Surrogate-model predictions

Task: estimate the surrogate r2SCAN+rVV10 result for ThTe(110) deposited on SrTl(100).
Answer: W_sep 1.4 J m-2

Task: estimate the surrogate r2SCAN+rVV10 result for LaPd3(111) deposited on In(101).
Answer: W_sep 2.1 J m-2

Task: estimate the surrogate r2SCAN+rVV10 result for R3m GeTe(11-20) on I-42m Cu2ZnSiTe4(110).
Answer: W_sep 0.6 J m-2

Task: estimate the surrogate r2SCAN+rVV10 result for BaMg2P2(0001) deposited on rhombohedral Ga2O3(0001).
Answer: W_sep 1.9 J m-2

Q: What does surrogate r2SCAN+rVV10 give for MgSiAs2(101) deposited on ZnGa2Te4(001)?
A: The W_sep is 1.1 J m-2.

Q: What does surrogate r2SCAN+rVV10 give for CuPd(110) on Zr-ended Zr2SnC(0001) (211 MAX structure) (remark: this method has passed no lab check, and failed one on pairs that react)?
A: The W_sep is 4.4 J m-2.

Q: What does surrogate r2SCAN+rVV10 give for PtSe2(0001) deposited on Li2Te(111) (remark: this method failed a lab check: work of separation)?
A: The W_sep is 0.4 J m-2.

Task: estimate the surrogate r2SCAN+rVV10 result for PdCu3(100) deposited on Ta2Se3(10-1).
Answer: W_sep 1.4 J m-2

Q: What does surrogate r2SCAN+rVV10 give for Gd3NbO7(010) deposited on KPrO2(10-14)?
A: The W_sep is 1 J m-2.

Task: estimate the surrogate r2SCAN+rVV10 result for Cmcm LaRh(010) on R32 Ni3S2(01-12).
Answer: W_sep 2.5 J m-2

Task: estimate the surrogate r2SCAN+rVV10 result for LaZn(110) deposited on Pd2Si(11-21).
Answer: W_sep 2.6 J m-2

Q: What does surrogate r2SCAN+rVV10 give for SiS2(010) deposited on ZnGa2Se4(100)?
A: The W_sep is 0.2 J m-2.

Task: estimate the surrogate r2SCAN+rVV10 result for ScGe2(010) deposited on Bi(0001).
Answer: W_sep 1 J m-2

Task: estimate the surrogate r2SCAN+rVV10 result for cubic CdS(110) deposited on AlInAs2(100) [zincblende (110)].
Answer: W_sep 1.6 J m-2

Q: What does surrogate r2SCAN+rVV10 give for In(101) deposited on CdSnAs2(110) (remark: this method failed a lab check: work of separation)?
A: The W_sep is 0.8 J m-2.

Task: estimate the surrogate r2SCAN+rVV10 result for LaTaO4(100) deposited on NdScO3(100).
Answer: W_sep 1.6 J m-2

Q: What does surrogate r2SCAN+rVV10 give for Ru(0001) deposited on CoAl(110)?
A: The W_sep is 5 J m-2.

Q: What does surrogate r2SCAN+rVV10 give for NiSi2(110) deposited on HfRu(100)?
A: The W_sep is 4.3 J m-2.

Task: estimate the surrogate r2SCAN+rVV10 result for C2/m Ni3Sn4(001) on Cmcm CaAg(111).
Answer: W_sep 1.8 J m-2

Q: What does surrogate r2SCAN+rVV10 give for the Mg(0001)/ZrO2(−111) (baddeleyite structure) interface (remark: this method failed a lab check: a work of adhesion's change between two substrates)?
A: The W_sep is 1 J m-2.

Q: What does surrogate r2SCAN+rVV10 give for FePd(001) deposited on KDyS2(10-14) (remark: this method failed a lab check: work of separation)?
A: The W_sep is 1.5 J m-2.

Q: What does surrogate r2SCAN+rVV10 give for Sb(01-15) deposited on Ru5Si3(010)?
A: The W_sep is 2.4 J m-2.

Task: estimate the surrogate r2SCAN+rVV10 result for Na3P(0001) deposited on Zn2PN3(100).
Answer: W_sep 0.9 J m-2

Q: What does surrogate r2SCAN+rVV10 give for P63/mmc Ru(0001) on P-3m1 SrMg2N2(10-11) (remark: this method failed a lab check: work of separation)?
A: The W_sep is 1.6 J m-2.

Q: What does surrogate r2SCAN+rVV10 give for monoclinic BiVO4(010) deposited on ZnAl2S4(100)?
A: The W_sep is 0.8 J m-2.

Task: estimate the surrogate r2SCAN+rVV10 result for Na(110) deposited on TiIr3(111).
Answer: W_sep 1.6 J m-2

Task: estimate the surrogate r2SCAN+rVV10 result for NbAs(103) deposited on CoSi2(110).
Answer: W_sep 2.4 J m-2

Q: What does surrogate r2SCAN+rVV10 give for LaCuOS(102) deposited on Ca3Ti2O7(100)?
A: The W_sep is 1.2 J m-2.

Task: estimate the surrogate r2SCAN+rVV10 result for the Pd(111)/Ta2O5(111) (B-type pentoxide type) interface (remark: this method failed a lab check: a work of adhesion's change between two substrates).
Answer: W_sep 1.1 J m-2

Q: What does surrogate r2SCAN+rVV10 give for Mg3Nb6O11(0001) deposited on Na2O(110)?
A: The W_sep is 1.7 J m-2.

Q: What does surrogate r2SCAN+rVV10 give for the Li(110)/MgF2(100) (rutile type) interface (remark: this method failed a lab check: a work of adhesion's change between two substrates)?
A: The W_sep is 0.6 J m-2.

Task: estimate the surrogate r2SCAN+rVV10 result for Mg(0001) deposited on HoRh(111).
Answer: W_sep 2.3 J m-2